Surrogate-model predictions for materials that may not exist (not calculations).

| compound | space group | system | method | remark | result |
|---|---|---|---|---|---|
| amorphous Si–Hf–O–N (31.9 at.% Si, 8 at.% Hf, 21.1 at.% O and 39.1 at.% N) | - | - | ML-r2SCAN | a learned potential made the glass | static k value 9.7 |
| SrYLiS₃ | P2₁/m, #11 | - | ML-r2SCAN | - | CBM effective mass 0.52 m0 |
| HfN/O-terminated diamond(111) contact | - | - | ML-r2SCAN | - | interfacial energy σ -6.11 J/m² |
| amorphous La₂₄.₁Nb₁₁.₃O₆₄.₅ | - | - | ML-r2SCAN+rVV10 | a learned potential made the glass | formation energy per atom (E_form) -3.50 eV per atom |
| amorphous Al2Ti2O7 on InGaAs2 | - | - | ML-r2SCAN with hybrid band edges | a learned potential made the glass; this method failed a lab check | conduction-band offset ΔEc (Al₂Ti₂O₇ relative to InGaAs₂) 1.91 eV |
| cubic RuAl(110) grown on tetragonal Ba₂SnO₄(001), fit 2 | - | - | ML-r2SCAN+rVV10 | this method failed a lab check | work of interfacial separation 0.85 J/m² |
| Zn5In9Ag7Hg14S36 | P-1 | Ag on In's site, in the growth that favours it most | ML-r2SCAN with HSE06 band edges | further charges may be stable | formation energy with the Fermi level at midgap 0.95 eV |
| Ba₂ScNpS₆ | P2₁/c, #14 | temperature: 300 | ML-r2SCAN+rVV10 | - | mean κ_lat at room temperature with no phonon–isotope scattering (r2SCAN phonon BTE) 1.41 W/m-K |
| Nb3Se4S2 | P3m1 | - | ML-r2SCAN+rVV10 | - | heat of formation -1.05 eV per atom |
| trigonal Sc₂C(0001) grown on CTe(11-20) (R3m) | - | - | ML-r2SCAN+rVV10 | this method failed a lab check | work of interfacial separation 3.07 J/m² |
| NbS on 3C-SiC(001) | - | - | ML-r2SCAN with HSE06 band edges | this method failed a lab check | n-type barrier height 0.10 eV |
| In₄SnSe₄ | Pa-3, #205 | (1 0 0) surface, from the bulk band edges | ML-HSE06 | - | ionization energy 5.90 eV |